Predictions of a model fitted to DFT for real and hypothetical materials (not calculations):

ML-r²SCAN with HSE06 band edges run on Bi2Y2O7 (P2_1, #4), bismuth interstitial (Bi_i), at the defect's most favorable μ limit (remark: further charges may be stable) finished: defect formation energy at the valence band maximum (q = 0) = 4.03 eV
ML-r²SCAN with HSE06 band edges run on BTlS (P2_1/c, #14), palladium-on-sulfur substitution (Pd_S), at the defect's most favorable μ limit (remark: further charges may be stable) finished: defect formation energy at the valence band maximum (q = 0) = 1.46 eV
ML-r²SCAN+rVV10 with HSE06 band edges run on Al13ScAs14 (R3, #146), gallium-on-arsenic substitution (Ga_As), at the defect's most favorable μ limit (remark: further charges may be stable) finished: defect formation energy at the valence band maximum (q = 0) = 2.30 eV
ML-r²SCAN with HSE06 band edges run on TaRhSr4O8 (Cmmm, #65), barium-on-strontium substitution (Ba_Sr), at the defect's most favorable μ limit (remark: further charges may be stable) finished: defect formation energy at the valence band maximum (q = 0) = 0.20 eV
ML-r²SCAN with HSE06 band edges run on CrAlIn2S6 (C2/c, #15), silicon-on-aluminum substitution (Si_Al), at the defect's most favorable μ limit (remark: further charges may be stable) finished: defect formation energy at the valence band maximum (q = 0) = 1.35 eV
ML-r²SCAN with HSE06 band edges run on HfCa2S4 (Pnma, #62), carbon-on-sulfur substitution (C_S), at the defect's most favorable μ limit (remark: further charges may be stable) finished: defect formation energy at the valence band maximum (q = 0) = 4.45 eV
ML-r²SCAN with HSE06 band edges run on Cd2Ti3Mg4O12 (I4/mmm, #139), niobium-on-titanium substitution (Nb_Ti), at the defect's most favorable μ limit (remark: further charges may be stable) finished: defect formation energy at the valence band maximum (q = 0) = 1.37 eV
ML-r²SCAN+rVV10 with HSE06 band edges run on Al2Te5 (C2/m, #12), nitrogen-on-tellurium substitution (N_Te), at the defect's most favorable μ limit (remark: further charges may be stable) finished: defect formation energy at the valence band maximum (q = 0) = 2.71 eV
ML-r²SCAN+rVV10 with HSE06 band edges run on WTb2Se3S2 (P2/m, #10), zinc-on-sulfur substitution (Zn_S), at the defect's most favorable μ limit (remark: further charges may be stable) finished: defect formation energy at the valence band maximum (q = 0) = 2.67 eV
ML-r²SCAN with HSE06 band edges run on Cu2CaSiO3S (Cm), O vacancy, in the growth that favours it most (remark: further charges may be stable) finished: defect formation energy at the valence band maximum (q = 0) = 2.38 eV
ML-r²SCAN+rVV10 with HSE06 band edges run on AgRbTe4 (P2_12_12_1, #19), nitrogen-on-tellurium substitution (N_Te), at the defect's most favorable μ limit (remark: further charges may be stable) finished: defect formation energy at the valence band maximum (q = 0) = 3.71 eV
ML-r²SCAN with HSE06 band edges run on Ba2LaSbO6 (R-3), F on O's site, in the growth that favours it most (remark: further charges may be stable) finished: defect formation energy at the valence band maximum (q = 0) = 2.53 eV